compound  space group  system  functional  remark  result
tetragonal SrAgTeF  P4/nmm, tetragonal  -  ML-r2SCAN+rVV10  -  effective mass of electrons 0.269 m_0
(110) cubic Co3Rh surface  Fm-3m, cubic  -  ML-r2SCAN meta-GGA  -  work function φ 4.90 eV
orthorhombic ordered Ba0.25Sr0.75O  Cmmm, orthorhombic  Ce incorporated on the Sr sublattice  ML-HSE06 hybrid DFT  further charges may be stable  ε(0/+) − E_v 4.12 eV
rhombohedral Si6PtGa  R3, rhombohedral  -  ML-r2SCAN meta-GGA  -  G 44.6 GPa
monoclinic K2Al2H2O3  C2/m, monoclinic  -  ML-r2SCAN meta-GGA  -  static relative permittivity 6.7
largely disordered IrPt gate on a-ZrO2, with 2 interfacial O atoms per nm²  -  -  ML-r2SCAN meta-GGA  a learned potential made the glass; this method failed a lab check  EWF 5.37 eV
MgSTe (Te content 25%)/InP interface, (001) orientation, at the in-plane lattice constant of InP  -  -  ML-HSE06 with spin–orbit coupling  this method failed a lab check  CBO (InP relative to MgS0.75Te0.25) -0.92 eV
amorphous Co77Zr16Mg7 oxide  -  -  ML-r2SCAN with HSE06's shift  a learned potential made the glass; this method failed a lab check  estimated E_g (Tauc) 3.87 eV
monoclinic AgAuIn2S4  C2, monoclinic  Sr incorporated on the Ag sublattice  ML-HSE06 hybrid DFT  further charges may be stable  ε(0/+) − E_v 1.63 eV
(101) tetragonal Ta2Zn17Rh2Au surface  I4/m, tetragonal  -  ML-r2SCAN meta-GGA  -  work function φ 4.36 eV
VPd2 on CdSe(10-10)  -  -  ML-r2SCAN meta-GGA  -  interfacial energy 0.69 J m-2
RhGa contact on AlGaAs2(110)  -  -  ML-r2SCAN with HSE06 band edges  this method failed a lab check  φ_Bn 0.92 eV
ZnCdSe (Zn content 25%)/InP interface, (001) orientation, at the in-plane lattice constant of InP  -  -  ML-HSE06 with spin–orbit coupling  this method failed a lab check  VBO (Zn0.25Cd0.75Se relative to InP) -0.29 eV
tetragonal Tb6Zr3Cd2TeSe16  P-4m2, tetragonal  -  ML-r2SCAN meta-GGA  -  static relative permittivity 21.0
rhombohedral ScAl7O12  R-3, rhombohedral  -  ML-r2SCAN meta-GGA  -  static relative permittivity 11.4
Co3B2  C2/m  neutral B vacancy, B-rich  ML-r2SCAN meta-GGA  -  E_f 0.94 eV
orthorhombic ScSbO4  P21212, orthorhombic  -  ML-r2SCAN meta-GGA  -  E_form -2.55 eV atom⁻¹
hexagonal La  P63/mmc, hexagonal  dilute Mo dopant  ML-r2SCAN meta-GGA  -  solution energy relative to the elemental solute 1.47 eV
monoclinic K2Pd2TeO6  C2/m, monoclinic  -  ML-r2SCAN+U  -  effective hole mass 5.6 m_0
orthorhombic Fr2P2S6  Immm, orthorhombic  S–P antisite pair, charge: 0  ML-r2SCAN meta-GGA  -  formation energy of a close antisite pair 3.28 eV
tetragonal SrNi2As2  I4/mmm, tetragonal  neutral As vacancy, arsenic-rich environment  ML-r2SCAN meta-GGA  -  E_f 2.20 eV
melt-quenched amorphous Cu65Ti7N28 (at.%)  -  -  ML-r2SCAN meta-GGA  a learned potential made the glass  energy of formation from the elements 0.14 eV atom⁻¹
KTa0.75Sb0.25O3/Sr0.5Pb0.5SnO3 interface, (001) orientation, at the in-plane lattice constant of K0.5Na0.5Ta0.75Nb0.25O3  -  -  an ML model of a dielectric-dependent hybrid with spin–orbit coupling  this method failed a lab check  VBO (KTa0.75Sb0.25O3 relative to Sr0.5Pb0.5SnO3) -0.99 eV
tetragonal RuRhMg2  P4/mmm, tetragonal  -  ML-r2SCAN meta-GGA  -  plasma energy 6.26 eV